A fitted model's guesses for possibly hypothetical materials

BaBiSe2F in P4/nmm
functional: ML-r2SCAN shifted to the HSE06 gap
direct-transition absorption onset at α = 10 × 10⁴ cm⁻¹: 1.4 eV

Li3Nb3In2Ir3Au in F-43m
functional: ML-r2SCAN
elastic stiffness C44: 90 GPa